The following values are all machine-learning estimates of the named functional's results, rather than calculations or measurements. Some random noise has been added.

For the Nb interstitial placed at the GdSi2-on-Si(100) interface (remark: an idealized interface), estimated r²SCAN gives the dopant segregation energy (positive if the dopant prefers the semiconductor interior to every interface site) as about -3.1 eV.
Estimated r²SCAN relaxed work of separation (cost per unit area of detaching the film, with the impurity on the more favourable face) for Ag(111) on Mo5Si3(101) (W5Si3 type) with Cl impurities at 8.7e14 cm⁻² trapped beneath the film (remark: not checked against measurements): 0.3 J m-2.
Next is the complex formed by a substitutional Be impurity and a substitutional Be impurity in diamond cubic silicon, where estimated HSE puts the binding energy (positive if they attract) (between neutral defects) at 1.2 eV.
In estimated r²SCAN, the relaxed adhesion energy (work per area to split the interface, minimized over which surface keeps the impurity) associated with Pt3Sn(111) deposited over 1.3e15 H atoms per square centimetre on Y2Si2O7(110) (thortveitite type) (remark: not checked against measurements) is 0.4 J m-2.
If you need the E_bind for neutral defects (energy cost of separating the pair) for a nearest-neighbor Au(i)–Li(Zn) pair in zinc telluride, estimated HSE gives about 1.77 eV.
For the E_bind (isolated defects minus complex) for neutral pair from neutral constituents of Si on As's site next to interstitial H in zinc-blende GaAs (F-43m), estimated HSE yields 1.9 eV.
